Machine-learning estimates, not calculations

{"formula": "2H-tungsten diselenide", "case": "chromium–potassium defect pair (Crᵢ–Kᵢ)", "xc": "ML-hybrid DFT (HSE06)", "binding energy of the complex (energy released on pairing) for Crᵢ′ + Kᵢ• -> (Crᵢ-Kᵢ)× [eV]": 0.45}
{"formula": "baddeleyite (zirconia)", "case": "indium–silicon defect pair (In_Zr–Si_Zr)", "xc": "ML-predicted hybrid DFT (HSE06)", "binding energy of the complex (energy released on pairing) for Fermi level at the conduction band minimum [eV]": -0.1}
{"formula": "diamond cubic silicon", "case": "cadmium–iron defect pair (Cd_Si–Feᵢ)", "xc": "surrogate hybrid DFT (HSE06)", "binding energy of the complex (energy released on pairing) for Cd_Si′ + Feᵢ× -> (Cd_Si-Feᵢ)′ [eV]": 1.05}
{"formula": "α-calcium fluoride", "case": "indium–strontium defect pair (In_Ca–Sr_Ca)", "xc": "ML-hybrid DFT (HSE06)", "binding energy of the complex (energy released on pairing) for neutral defects [eV]": 0.1}
{"formula": "beta-Si3N4", "sg": "P63/m", "case": "Na on Si's site next to P on Si's site", "xc": "ML-hybrid DFT (HSE06)", "binding energy of the complex (energy released on pairing) for Na_Si′′′ + P_Si• -> (Na_Si-P_Si)′′ [eV]": 2.2}
{"formula": "w-aluminum nitride", "case": "niobium–hydrogen defect pair (Nb_Al–Hᵢ)", "xc": "ML-estimated hybrid DFT (HSE06)", "binding energy of the complex (energy released on pairing) for neutral defects [eV]": 3.01}
{"formula": "4H-silicon carbide", "sg": "P6₃mc", "case": "carbon–sodium defect pair (Cᵢ–Naᵢ)", "xc": "surrogate hybrid DFT (HSE06)", "binding energy of the complex (energy released on pairing) for neutral defects [eV]": 1.99}
{"formula": "alpha-alumina", "sg": "R3̄c", "case": "phosphorus–silicon defect pair (P_O–Si_Al)", "xc": "ML-predicted hybrid DFT (HSE06)", "binding energy of the complex (energy released on pairing) for P_O••• + Si_Al• -> (P_O-Si_Al)•••• [eV]": -0.56}
{"formula": "monoclinic HfO2", "sg": "P21/c", "case": "Be on Hf's site next to interstitial Na", "xc": "estimated hybrid DFT (HSE06)", "binding energy of the complex (energy released on pairing) for Be_Hf• + Naᵢ• -> (Be_Hf-Naᵢ)•• [eV]": 0.95}
{"formula": "wurtzite zinc oxide", "case": "copper–nickel defect pair (Cu_Zn–Niᵢ)", "xc": "ML-predicted hybrid DFT (HSE06)", "binding energy of the complex (energy released on pairing) for Fermi level at the valence band maximum [eV]": 0.18}
{"formula": "rhombohedral perovskite lanthanum aluminate", "case": "carbon–vacancy defect pair (C_La–V_La)", "xc": "ML-estimated hybrid DFT (HSE06)", "binding energy of the complex (energy released on pairing) for C_La• + V_La′′′ -> (C_La-V_La)′′ [eV]": 1.16}
{"formula": "wurtzite GaN", "sg": "P63mc", "case": "Cd on Ga's site next to K on Ga's site", "xc": "ML-hybrid DFT (HSE06)", "binding energy of the complex (energy released on pairing) for Cd_Ga′ + K_Ga′′ -> (Cd_Ga-K_Ga)′′′ [eV]": -0.85}
{"formula": "boron nitride", "sg": "F4̄3m", "case": "rhenium–silicon defect pair (Re_B–Si_B)", "xc": "estimated hybrid DFT (HSE06)", "binding energy of the complex (energy released on pairing) for Re_B′ + Si_B′ -> (Re_B-Si_B)′′ [eV]": 1.8}
{"formula": "hexagonal La2O3", "sg": "P-3m1", "case": "Ga on La's site next to interstitial H", "xc": "ML-hybrid DFT (HSE06)", "binding energy of the complex (energy released on pairing) for neutral defects [eV]": 1.01}
{"formula": "rutile tin dioxide", "sg": "P4₂/mnm", "case": "niobium–zirconium defect pair (Nb_Sn–Zr_Sn)", "xc": "ML-estimated hybrid DFT (HSE06)", "binding energy of the complex (energy released on pairing) for Nb_Sn• + Zr_Sn× -> (Nb_Sn-Zr_Sn)• [eV]": 0.17}
{"formula": "zinc-blende SiGe", "sg": "F-43m", "case": "Mg on Ge's site next to N on Si's site, an ordered alloy", "xc": "surrogate hybrid DFT (HSE06)", "binding energy of the complex (energy released on pairing) for Mg_Ge× + N_Si• -> (Mg_Ge-N_Si)• [eV]": 1.61}